Compound & Method & Remark & Unrelaxed W$_{sep}$ [J m⁻²] \\
\hline
crystalline ScTa/a-HfSiO$_{4}$ stack & ML-DFT (r2SCAN) & a learned potential made the glass & 3.45 \\
largely disordered Mn/a-HfO$_{2}$ stack & ML-DFT (r2SCAN) & a learned potential made the glass & 2.98 \\
CaTc on amorphous SiO2 & ML-DFT (r2SCAN) & a learned potential made the glass & 2.39 \\
largely disordered CaSr/a-Al$_{2}$O$_{3}$ stack & ML-DFT (r2SCAN) & a learned potential made the glass & 3.07 \\
PdTi/a-Al$_{2}$O$_{3}$ stack & ML-DFT (r2SCAN) & a learned potential made the glass & 2.48 \\
largely disordered PbW/a-Al$_{2}$O$_{3}$ stack, with 7 O/nm² at the interface & ML-DFT (r2SCAN) & a learned potential made the glass & 1.77 \\
crystalline Sn3Nb on amorphous Al2O3 & ML-DFT (r2SCAN) & a learned potential made the glass & 0.57 \\
CrPt on amorphous HfO2 & ML-DFT (r2SCAN) & a learned potential made the glass & 2.63 \\
Cd$_{3}$Sc/a-HfO$_{2}$ stack & ML-DFT (r2SCAN) & a learned potential made the glass & 2.15 \\
HfNi$_{3}$/a-SiO$_{2}$ stack & ML-DFT (r2SCAN) & a learned potential made the glass & 1.24 \\
PtSb/a-ZrO$_{2}$ stack & ML-DFT (r2SCAN) & a learned potential made the glass & 0.20 \\
Os$_{3}$Y/a-SiO$_{2}$ stack & ML-DFT (r2SCAN) & a learned potential made the glass & 1.86 \\
Ag$_{3}$Zr/a-ZrO$_{2}$ stack, with 2 O/nm² at the interface & ML-DFT (r2SCAN) & a learned potential made the glass & 3.02 \\
crystalline Ir$_{3}$Sc/a-Al$_{2}$O$_{3}$ stack, with 2 O/nm² at the interface & ML-DFT (r2SCAN) & a learned potential made the glass & 3.05 \\
Os$_{3}$Zr/a-ZrO$_{2}$ stack & ML-DFT (r2SCAN) & a learned potential made the glass & 3.46 \\
AuTc on amorphous HfSiO4 & ML-DFT (r2SCAN) & a learned potential made the glass & 0.36 \\
Ca$_{3}$V/a-Al$_{2}$O$_{3}$ stack & ML-DFT (r2SCAN) & a learned potential made the glass & 2.89 \\
crystalline Ti$_{3}$IrC$_{4}$/a-ZrO$_{2}$ stack & ML-DFT (r2SCAN) & a learned potential made the glass & 1.80 \\
Nb$_{3}$Ru/a-HfO$_{2}$ stack, with 4.5 O/nm² at the interface & ML-DFT (r2SCAN) & a learned potential made the glass & 3.36 \\
Pt$_{3}$W/a-ZrO$_{2}$ stack & ML-DFT (r2SCAN) & a learned potential made the glass & 1.92 \\
CaY on amorphous HfSiO4 & ML-DFT (r2SCAN) & a learned potential made the glass & 3.00 \\
crystalline YZrN$_{2}$/a-HfO$_{2}$ stack, with 7 O/nm² at the interface & ML-DFT (r2SCAN) & a learned potential made the glass & 3.41 \\
IrNi on amorphous ZrO2 with 4.5 O/nm² between them & ML-DFT (r2SCAN) & a learned potential made the glass & 2.39 \\
Mo$_{3}$Y/a-ZrO$_{2}$ stack, with 4.5 O/nm² at the interface & ML-DFT (r2SCAN) & a learned potential made the glass & 3.75 \\
AgZr on amorphous HfO2 & ML-DFT (r2SCAN) & a learned potential made the glass & 2.13 \\
crystalline Ti3Tl on amorphous Al2O3 with 7 O/nm² between them & ML-DFT (r2SCAN) & a learned potential made the glass & 2.26 \\
La$_{3}$Ti/a-SiO$_{2}$ stack & ML-DFT (r2SCAN) & a learned potential made the glass & 2.94 \\
Re$_{3}$Mg/a-HfO$_{2}$ stack & ML-DFT (r2SCAN) & a learned potential made the glass & 2.54 \\
CuTc/a-Al$_{2}$O$_{3}$ stack & ML-DFT (r2SCAN) & a learned potential made the glass & 1.28 \\
TaY/a-ZrO$_{2}$ stack, with 7 O/nm² at the interface & ML-DFT (r2SCAN) & a learned potential made the glass & 3.73 \\
largely disordered Hf$_{3}$Be/a-HfO$_{2}$ stack & ML-DFT (r2SCAN) & a learned potential made the glass & 4.13 \\
FeW/a-HfO$_{2}$ stack & ML-DFT (r2SCAN) & a learned potential made the glass & 2.93 \\